Estimates for ideal, clean interfaces

Task: estimate the ML-estimated r2SCAN+rVV10 result for HfSi2 (021) on top of AlAs (110) (remark: this method failed a lab check: work of separation).
Answer: work of separation 1.21 J/m²

Task: estimate the ML-estimated r2SCAN+rVV10 result for I4/m Ba2CaWO6(101) on I-42d CuInSe2(103).
Answer: work of separation 1.15 J/m²

Task: estimate the ML-estimated r2SCAN+rVV10 result for bcc W (110) on top of cubic ZrO2 (110) (remark: this method failed a lab check: work of separation).
Answer: work of separation 2.04 J/m²

Q: What does ML-estimated r2SCAN+rVV10 give for Fm-3m HoS(100) on C2/m Pt3Si(110)?
A: The work of separation is 2.41 J/m².

Task: estimate the ML-estimated r2SCAN+rVV10 result for P6/mmm TaB2(10-11) on P42/mnm V8N(100).
Answer: work of separation 5.42 J/m²

Q: What does ML-estimated r2SCAN+rVV10 give for Ca(001) on RuO2(101) (rutile structure) (remark: this method has passed no lab check, and failed one on pairs that react)?
A: The work of separation is 3.78 J/m².

Q: What does ML-estimated r2SCAN+rVV10 give for the VSi2 (11−21)–Ir (001) interface (remark: this method has passed no lab check, and failed one on pairs that react)?
A: The work of separation is 5.13 J/m².

Q: What does ML-estimated r2SCAN+rVV10 give for Pm-3m TbHg(111) on Pm-3m VRh3(111)?
A: The work of separation is 3.47 J/m².

Task: estimate the ML-estimated r2SCAN+rVV10 result for P6/mmm YGa2(0001) on P63/mmc NbSe2(0001).
Answer: work of separation 2.63 J/m²

Q: What does ML-estimated r2SCAN+rVV10 give for I4/mcm W5Si3(110) on Fm-3m Rb2Se(110) (remark: this method failed a lab check: work of separation)?
A: The work of separation is 1.01 J/m².

Q: What does ML-estimated r2SCAN+rVV10 give for SnO2 (110) on top of CdO (100)?
A: The work of separation is 1.73 J/m².

Q: What does ML-estimated r2SCAN+rVV10 give for I4/mmm Hf3Te2(001) on Pm-3m HoHg(111)?
A: The work of separation is 1.25 J/m².